These calculated values have been blurred a little, so none is exact.

Evaluating the Gibbs energy of GB segregation for iodine in gold at 900 K with approximate DFT (r2SCAN) gives about -0.7 eV.
If you need the per-defect segregation energy for the Σ17(530) GB of W co-doped with F at interstitial position 1 and S at interstitial position 3 and with its compact W site vacant, approximate DFT (r2SCAN) gives -3.26 eV.
Within the approximate hybrid DFT (HSE06) approximation, the pairing energy for neutral defects (> 0 is attractive) for Va(Si)–Sb(Si) in zinc blende Si₀.₅Ge₀.₅ (an ordered alloy) (remark: Sb_Si–v_Si(0) can rearrange into a lower defect; Sb_Si–v_Si can rearrange into a lower defect) takes the value 1.5 eV.
Approximate DFT (r2SCAN) | the interface between V and Al₂O₃ (remark: a learned potential made the glass) | rigid work of separation | about 3.50 J/m2
The approximate r²SCAN (VASP, unrelaxed) change in electron Schottky barrier height for P for Ge in the film (site 6, with 7 Ti, 1 Ge and 1 Si as neighbours) at a contact of amorphous Ti0.50(Si,Ge)0.50 on Si0.5Ge0.5, sample 4 is about 0.0 eV.
The approximate r²SCAN+rVV10 with HSE06 band edges result for the valence-band edge of CaMnO₃ above that of SrTiN₂ of the CaMnO₃ (010) [Pnma]/SrTiN₂ (001) [P4/nmm] heterointerface is -1.44 eV.
We consider Pd hopping between interstitial positions in bulk 2H-tungsten disulfide (q=0), for which the approximate DFT (r2SCAN) ΔE_m for migration in the (0 0 1) plane is 0.71 eV.
Next is the LaScO₃/La₀.₅Y₀.₅Al₀.₅Lu₀.₅O₃ heterojunction on La₀.₅Y₀.₅Al₀.₅Lu₀.₅O₃(001) (remark: this method failed a lab check: barrier for electrons), where approximate dielectric-dependent hybrid with spin–orbit coupling puts the conduction-band edge of La₀.₅Y₀.₅Al₀.₅Lu₀.₅O₃ above that of LaScO₃ at about 1.0 eV.
Here the energy of segregation to the interface from within In₀.₅Ga₀.₅P for As- or P-site S at the In₀.₅Ga₀.₅P-on-GaAs(001) interface (0.78×10¹⁴ per cm²) is given by approximate DFT (r2SCAN) as 0.07 eV.
Approximate r²SCAN+rVV10 with HSE06 band edges φ_Bp for Ta₅Si₃ (110) [I4/mcm] on TeO₂ (110) [P4₁2₁2] (remark: this method failed a lab check: a barrier's change between two metals on one substrate): 1.9 eV.
For a system consisting of Va(O)–C(O) in alpha-alumina (R3̄c) (remark: C_O–v_O(+4) may not be converged), the approximate hybrid DFT (HSE06) metastable E_c − ε(3+/4+) is about 5.7 eV.
The approximate PBE0 value of the metastable ε(-/0) − E_v for B(Mg)–Al(Mg) in MgO (magnesium oxide) (remark: Al_Mg–B_Mg(-1) has rearranged away from the named sites; Al_Mg–B_Mg can rearrange into a lower defect) is 6.24 eV.
Note that the approximate HSE06 with spin–orbit coupling valence-band edge of Al₀.₆₂₅Ga₀.₃₇₅As above that of GaAs for the AlₓGa₁₋ₓAs (x = 0.625)/GaAs heterojunction on GaAs(001) is about -0.28 eV.
Using approximate hybrid DFT (HSE06), we find that the ε(+/2+) − E_v for Hᵢ–Ti(Ga) in monoclinic gallium oxide is about 3.39 eV.
